Machine-learning estimates, not calculations

ML-predicted HSE06 predicts that Hf on In's site next to Sn on In's site in bixbyite In2O3 in Ia-3 has a pairing energy (Hf_{In}⁺¹ + Sn_{In}⁺¹ ⇌ (Hf_{In}-Sn_{In})⁺², positive means attraction) of -0.34 eV. surrogate HSE06 gives Be at an interstitial site adjacent to Al-site Ba in θ-aluminum oxide a pairing energy (Ba_{Al}⁻¹ + Be_{i}⁺² ⇌ (Ba_{Al}-Be_{i})⁺¹, positive means attraction) of 1.7 eV. ML-estimated r2SCAN gives vacancy-mediated Ga diffusion on the Ta sublattice in rock-salt tantalum carbide in #225 a migration barrier of 4.5 eV. ML-predicted r2SCAN predicts that Cr migration by the vacancy mechanism in TiC in Fm-3m (rock-salt, on Ti's site, paired with a vacancy of Ti) has a migration barrier of 5.06 eV. surrogate HSE06 gives C on O's site next to In on Si's site in HfSiO4 in I41/amd a pairing energy (E_F at the CBM, positive means attraction) of -0.72 eV. ML-estimated r2SCAN predicts that Au diffusing interstitially in diamond-cubic silicon in #227 (q = 0) has a migration barrier of 0.29 eV. ML-estimated HSE06 gives La on Hf's site next to interstitial O in HfO2 in Pca21 (remark: shallow levels aren't counted) a (−1/+1) charge transition level below the CBM of 4.88 eV. estimated HSE06 predicts that N at an interstitial site adjacent to Si-site Bi in 4H-silicon carbide has a pairing energy (Bi_{Si}⁺¹ + N_{i}⁻¹ ⇌ (Bi_{Si}-N_{i})⁰, positive means attraction) of 0.88 eV. ML-estimated r2SCAN predicts that vacancy-mediated Zr diffusion on the Zn sublattice in zinc-blende ZnS in #216 (q = 0) has a migration barrier of 1.68 eV. surrogate r2SCAN predicts that Se migration by the interstitial mechanism in LaAlO3 in R-3c (rhombohedral, charge +1) has a migration barrier of 1.57 eV. ML-estimated r2SCAN predicts that Ge migration by the interstitial mechanism in WS2 in P63/mmc (bulk 2H, charge 0) has a migration barrier of 0.85 eV. surrogate r2SCAN predicts that Y diffusing interstitially in hexagonal lanthana in #164 (q = +1) has a migration barrier of 1.15 eV. ML-estimated HSE06 gives a Cu vacancy adjacent to O-site Br in cuprite copper(I) oxide a pairing energy (neutral defects, positive means attraction) of 3.1 eV. surrogate HSE06 gives a gallium divacancy in beta-gallium(III) oxide in #12 (remark: shallow levels aren't counted) a (−4/−3) charge transition level above the VBM of 2.5 eV. surrogate HSE06 gives Re on Si's site next to Zr on Si's site in beta-Si3N4 in P63/m a pairing energy (Re_{Si}⁰ + Zr_{Si}⁰ ⇌ (Re_{Si}-Zr_{Si})⁰, positive means attraction) of 0.41 eV. ML-HSE06 gives S diffusing interstitially in tetragonal tin monoxide in #129 (q = 0) a migration barrier of 0.9 eV. ML-predicted r2SCAN predicts that I diffusing interstitially in hexagonal boron nitride in #194 (q = -1) has a migration barrier of 0.31 eV. ML-HSE06 gives Ge-site Li adjacent to Ge-site Cd in rutile germania in #136 a pairing energy (E_F at the CBM, positive means attraction) of -2.14 eV. surrogate r2SCAN gives Cl diffusing interstitially in rutile titanium dioxide in #136 (q = +3) a migration barrier of 1.19 eV. ML-HSE06 predicts that Hf on Ga's site next to Te on As's site in zinc-blende GaAs in F-43m has a pairing energy (E_F at the CBM, positive means attraction) of -0.08 eV. ML-r2SCAN predicts that Ta migration by the interstitial mechanism in SnO2 in P42/mnm (rutile, charge +4) has a migration barrier of 1.26 eV. ML-HSE06 gives In on Ga's site next to Mo on Ga's site in wurtzite GaN in P63mc a pairing energy (In_{Ga}⁰ + Mo_{Ga}⁰ ⇌ (In_{Ga}-Mo_{Ga})⁰, positive means attraction) of 0.05 eV. ML-predicted HSE06 gives Cr diffusing interstitially in zinc-blende boron arsenide in #216 (q = +1) a migration barrier of 2.13 eV. estimated HSE06 predicts that an As vacancy adjacent to In-site Sc in CuAu-I ordered GaInAs2 (an ordered alloy) has a pairing energy (neutral defects, positive means attraction) of 0.08 eV. ML-estimated HSE06 gives Ni diffusing interstitially in bulk 2H-molybdenum disulphide in #194 (q = +2) a migration barrier of 1.06 eV. surrogate r2SCAN gives vacancy-mediated Ga diffusion on the C sublattice in diamond-cubic carbon in #227 (q = 0) a migration barrier of 8.79 eV. ML-estimated HSE06 predicts that In-site Be adjacent to In-site B in IGZO (InGaZnO4) in #10 (an ordered alloy) has a pairing energy (E_F at the CBM, positive means attraction) of 0.11 eV. estimated HSE06 gives H at an interstitial site adjacent to Cl at an interstitial site in wurtzite aluminum nitride in #186 (remark: shallow levels aren't counted) a (0/+2) charge transition level above the VBM of 2.32 eV. estimated HSE06 gives As diffusing interstitially in ordered ferroelectric HZO in #7 (q = +3) a migration barrier of 2.03 eV. ML-HSE06 gives Sr-site La adjacent to O-site Br in tetragonal STO (remark: shallow levels aren't counted) a (+2/+4) charge transition level above the VBM of 0.45 eV. surrogate HSE06 gives F on O's site next to interstitial Cu in MgO in Fm-3m a pairing energy (F_{O}⁺¹ + Cu_{i}⁺¹ ⇌ (F_{O}-Cu_{i})⁺², positive means attraction) of -0.3 eV. ML-estimated HSE06 predicts that F at an interstitial site adjacent to Si-site Ti in disilicon dinitride oxide (Si2N2O) in #36 (remark: shallow levels aren't counted) has a (−3/−2) charge transition level above the VBM of 6.3 eV.